Output of a DFT surrogate (not simulated directly).

When Be3MgTe4 in Pmn21 is calculated with ML-r2SCAN+rVV10, the formation energy is -0.56 eV/atom.